# Approximate values from a learned model

monoclinic C₁₀H₁₀O₁₂Hg₂ (P2₁/c, No. 14) was studied in ML-r2SCAN+rVV10, where its cohesive energy equals 4.7 eV/atom.
TaCu5 (P6/mmm) was studied in ML-DFT (r2SCAN), where its cohesive energy equals 4.5 eV/atom.
Within ML-DFT (r2SCAN), tetragonal HfMo₂Ga₄ (I4/mmm, No. 139) is found to have a cohesive energy of 4.4 eV/atom.
Within ML-DFT (r2SCAN), rhombohedral Zr₆TaNb₂C₂H₇ (R3̄m, No. 166) is found to have a cohesive energy of 5.5 eV/atom.
Within ML-DFT (r2SCAN), tetragonal ordered Cd₀.₂Mg₀.₈Te (I4̄m2, No. 119) is found to have a cohesive energy of 2.9 eV/atom.
orthorhombic TiSi₂Br₂OF₈ (Immm, No. 71) was studied in ML-r2SCAN+rVV10, where its cohesive energy equals 5.0 eV/atom.
Rb2Pu13In2Br4F30 (I4/mmm) was studied in ML-r2SCAN+rVV10, where its cohesive energy equals 5.3 eV/atom.
Within ML-r2SCAN+rVV10, orthorhombic CaLaAgTe₂Se (Cmcm, No. 63) is found to have a cohesive energy of 4.4 eV/atom.
tetragonal Ag₅Ge (I4/mmm, No. 139) was studied in ML-DFT (r2SCAN), where its cohesive energy equals 2.9 eV/atom.
orthorhombic ZrMgFe (Amm2, No. 38) was studied in ML-DFT (r2SCAN), where its cohesive energy equals 4.0 eV/atom.
orthorhombic LaScTe₃ (Cmcm, No. 63) was studied in ML-r2SCAN+rVV10, where its cohesive energy equals 4.8 eV/atom.
rhombohedral RaRuO₃ (R3̄m, No. 166) was studied in ML-DFT (r2SCAN), where its cohesive energy equals 5.2 eV/atom.
tetragonal Y₂Eu₄O₈Te (P4₂/mcm, No. 132) was studied in ML-r2SCAN+rVV10, where its cohesive energy equals 6.2 eV/atom.
Ti4Se3S (P-6m2) was studied in ML-DFT (r2SCAN), where its cohesive energy equals 5.1 eV/atom.
CaSc2S4 (Cmcm) was studied in ML-DFT (r2SCAN), where its cohesive energy equals 5.4 eV/atom.
triclinic Tl₄Sn₃O₁₂ (P1̄, No. 2) was studied in ML-DFT (r2SCAN), where its cohesive energy equals 4.0 eV/atom.
Within ML-DFT (r2SCAN), Y3Ge2Se4O4 (P21/c) is found to have a cohesive energy of 5.5 eV/atom.
rhombohedral Mg₄Sc₅In₃Te₁₆ (R3̄c, No. 167) was studied in ML-r2SCAN+rVV10, where its cohesive energy equals 3.7 eV/atom.
Rb2NF (Pnna) was studied in ML-DFT (r2SCAN), where its cohesive energy equals 3.0 eV/atom.
Within ML-DFT (r2SCAN), orthorhombic AlSi₃Tc₇ (Immm, No. 71) is found to have a cohesive energy of 6.0 eV/atom.
Within ML-DFT (r2SCAN), hexagonal SnAl₄O₈ (P6₃/mmc, No. 194) is found to have a cohesive energy of 6.0 eV/atom.
orthorhombic Cr₃C₂ was studied in ML-DFT (r2SCAN), where its cohesive energy equals 5.0 eV/atom.
orthorhombic Ti₄WCo (Cmmm, No. 65) was studied in ML-DFT (r2SCAN), where its cohesive energy equals 5.3 eV/atom.
orthorhombic Rh₅IrO₃ (Imm2, No. 44) was studied in ML-DFT (r2SCAN), where its cohesive energy equals 5.2 eV/atom.
trigonal La₄Ge₂Cl₃ (P3̄m1, No. 164) was studied in ML-r2SCAN+rVV10, where its cohesive energy equals 5.1 eV/atom.
Within ML-DFT (r2SCAN), orthorhombic Y₂ZnNi₃₇Ru₇ (Cmmm, No. 65) is found to have a cohesive energy of 4.8 eV/atom.
cubic ordered SrHf₀.₇₅Ti₀.₂₅O₃ (Im3̄m, No. 229) was studied in ML-r2SCAN+rVV10, where its cohesive energy equals 7.0 eV/atom.
orthorhombic La₄AlGe₃ (Pmm2, No. 25) was studied in ML-DFT (r2SCAN), where its cohesive energy equals 4.7 eV/atom.
Ca3Ir4Ga4 (I-43m) was studied in ML-DFT (r2SCAN), where its cohesive energy equals 4.9 eV/atom.
tetragonal ScPTe (P4/nmm, No. 129) was studied in ML-r2SCAN+rVV10, where its cohesive energy equals 4.4 eV/atom.
Within ML-DFT (r2SCAN), orthorhombic Mn₄Si₁₅Bi₄₅ (Aem2, No. 39) is found to have a cohesive energy of 2.8 eV/atom.
tetragonal Ba₄Ni₂TaCsO₁₁F (I4mm, No. 107) was studied in ML-DFT (r2SCAN), where its cohesive energy equals 5.4 eV/atom.